Surrogate-model predictions

When the TiW(100) [bcc (100)]/HfRu(100) interface is calculated with ML-estimated r²SCAN+rVV10, the work per unit area to separate the interface into two free surfaces is 6.81 J m⁻².

We ran ML-estimated r²SCAN+rVV10 on the TaN(10-10) [P-6m2]/NaYS2(10-14) interface (remark: this method failed a lab check: work of separation) and found that its work per unit area to separate the interface into two free surfaces is 0.46 J m⁻².

We ran ML-estimated r²SCAN+rVV10 on the YP(100)/HfMo2(100) interface and found that its work per unit area to separate the interface into two free surfaces is 2.43 J m⁻².

We ran ML-estimated r²SCAN+rVV10 on the Ta(110)/NiAl(110) interface and found that its work per unit area to separate the interface into two free surfaces is 4.33 J m⁻².

When the Cu2SnTe3(010)/Ba2ZrO4(110) interface is calculated with ML-estimated r²SCAN+rVV10 (remark: this method failed a lab check: work of separation), the work per unit area to separate the interface into two free surfaces is 0.58 J m⁻².

When the YGa2(10-11)/RbTmO2(10-11) interface is calculated with ML-estimated r²SCAN+rVV10 (remark: this method failed a lab check: work of separation), the work per unit area to separate the interface into two free surfaces is 0.73 J m⁻².

We ran ML-estimated r²SCAN+rVV10 on the PtCoO2(11-20)/AuSn4(001) interface and found that its work per unit area to separate the interface into two free surfaces is 1.77 J m⁻².

When the LuMg(111)/TmOI(001) interface is calculated with ML-estimated r²SCAN+rVV10 (remark: this method failed a lab check: work of separation), the work per unit area to separate the interface into two free surfaces is 0.87 J m⁻².

We ran ML-estimated r²SCAN+rVV10 on F-43m AlAs(110) on Pnma MoO3(100) and found that its work per unit area to separate the interface into two free surfaces is 0.94 J m⁻².

When P63/mmc Ti3SiC2(0001) on Fm-3m La(100) is calculated with ML-estimated r²SCAN+rVV10, the work per unit area to separate the interface into two free surfaces is 3.23 J m⁻².

When P-4m2 InGaSb2(100) [zincblende (110)] on Fm-3m SrS(100) is calculated with ML-estimated r²SCAN+rVV10, the work per unit area to separate the interface into two free surfaces is 0.46 J m⁻².

When Fm-3m Cu(111) on Pm-3m HoTl(110) is calculated with ML-estimated r²SCAN+rVV10, the work per unit area to separate the interface into two free surfaces is 2.57 J m⁻².

When KMgF3(110) covered by Pd(001) is calculated with ML-estimated r²SCAN+rVV10 (remark: this method failed a lab check: a work of adhesion's change between two substrates), the reversible work per unit area to separate the interface into two free surfaces is 0.59 J m⁻².

We ran ML-estimated r²SCAN+rVV10 on Pm-3m ScPt3(111) on P-3m1 Ti2O(0001) and found that its work per unit area to separate the interface into two free surfaces is 5.54 J m⁻².

We ran ML-estimated r²SCAN+rVV10 on Cmcm Ta3N5(110) on Fd-3m MgAl2O4(111) and found that its work per unit area to separate the interface into two free surfaces is 2.35 J m⁻².

We ran ML-estimated r²SCAN+rVV10 on the LaRh(010)/Y2C3(110) interface and found that its work per unit area to separate the interface into two free surfaces is 1.71 J m⁻².

When the TbHg(110)/rhombohedral LaAlO3(10-14) interface is calculated with ML-estimated r²SCAN+rVV10 (remark: this method failed a lab check: work of separation), the work per unit area to separate the interface into two free surfaces is 1.93 J m⁻².

We ran ML-estimated r²SCAN+rVV10 on the Zr3O(10-11)/NdHg(110) interface and found that its work per unit area to separate the interface into two free surfaces is 2.38 J m⁻².

We ran ML-estimated r²SCAN+rVV10 on the Be(0001)/Pt3Ge2(100) interface and found that its work per unit area to separate the interface into two free surfaces is 3.47 J m⁻².

When F-43m TaRuSb(110) on F-43m TiPtGe(110) is calculated with ML-estimated r²SCAN+rVV10, the work per unit area to separate the interface into two free surfaces is 4.56 J m⁻².

When Pmc21 InGaN2(110) [wurtzite (10-10)] on I-42d AgInS2(110) is calculated with ML-estimated r²SCAN+rVV10, the work per unit area to separate the interface into two free surfaces is 1.14 J m⁻².

We ran ML-estimated r²SCAN+rVV10 on the SmRh(100)/triclinic HfZrO4(101) [baddeleyite (-101)] interface (remark: this method failed a lab check: work of separation) and found that its work per unit area to separate the interface into two free surfaces is 2.26 J m⁻².

When R-3m SrSn2As2(0001) on Fm-3m DyH2(111) is calculated with ML-estimated r²SCAN+rVV10, the work per unit area to separate the interface into two free surfaces is 0.81 J m⁻².

We ran ML-estimated r²SCAN+rVV10 on the MnIr(112)/Bi2Te3(0001) interface (remark: this method failed a lab check: work of separation) and found that its work per unit area to separate the interface into two free surfaces is 1.61 J m⁻².